These calculated values have been blurred a little, so none is exact.

Checked the approximate r²SCAN (VASP, relaxed) E_seg relative to the bulk for interstitial Sb in the amorphous film of an a-Ti₀.₅₀(Si,Ge)0.50/Si₀.₅Ge₀.₅ contact (site 1, 3 Ti, 4 Ge and 4 Si neighbors, sample 21) and got -0.6 eV.
For C on O's site next to Ca on Hf's site in monoclinic HfO2 (P21/c), the metastable (2-/3-) defect level below the bottom of the conduction band expected from approximate HSE06 is 1.71 eV.
Checked the approximate r2SCAN CBO (Ge − Si) for the Ge/Si(111) heterojunction and got about 0.40 eV.
For reference, the approximate HSE06 pairing energy (Fermi level at the valence band maximum, isolated defects minus complex) for a F interstitial defect complexed with substitutional Al in silicon-I is 0.9 eV.
At the approximate r²SCAN (VASP, relaxed, force limit: 0.01) level, the E_seg relative to the bulk for an amorphous Ti₀.₅₀(Si,Ge)0.50 contact to Si₀.₅Ge₀.₅ with Ge replaced by S in the film (site 15 of wide sample 7, neighbors: 5 Ti, 1 Ge) is -3.31 eV.
Evaluating the maximum saddle-point energy of jumps in which the solute moves for the Cu–vacancy pair moving on the Zr sublattice in rock salt zirconium nitride (Fm3̄m, no. 225) with approximate r2SCAN gives about 2.98 eV.
The CBO (AlAs − InP) for the InP–AlAs heterointerface, strained to In₀.₈₁₂₅Al₀.₁₈₇₅P (001), according to approximate HSE06+SOC, is 0.44 eV.
Next is a vacant P site complexed with a N atom occupying a P lattice site in zinc blende gallium phosphide (remark: N_P–v_P(-3) can rearrange into a lower defect; N_P–v_P can rearrange into a lower defect), where approximate HSE06 puts the (-/3-) defect level above the top of the valence band at 2.4 eV.
